Estimated by a model fitted to DFT

Task: estimate the ML-predicted HSE06 result for the niobium-copper pair (Nb_Hf–Cu_i) in monoclinic hafnium oxide.
Answer: binding energy (positive if they attract) (Nb_Hf(-1) + Cu_i(-1) → Nb_Hf–Cu_i(-2)) 0.2 eV

Q: What does surrogate HSE06 give for the calcium-scandium pair (Ca_Al–Sc_Al) in α-alumina (remark: shallow levels aren't counted)?
A: The transition level above valence band (+1/0) is 0.67 eV.

Task: estimate the surrogate HSE06 result for the gold-zinc pair (Au_Si–Zn_C) in 4H-silicon carbide.
Answer: binding energy (positive if they attract) (between neutral defects) 2.37 eV

Q: What does ML-estimated HSE06 give for the antimony-cobalt pair (Sb_Si–Co_i) in diamond cubic silicon?
A: The binding energy (positive if they attract) (Fermi level at the conduction band's bottom) is 0.06 eV.

Q: What does estimated HSE06 give for chromium diffusing interstitially in α-quartz silica (charge state +3)?
A: The migration barrier is 0.46 eV.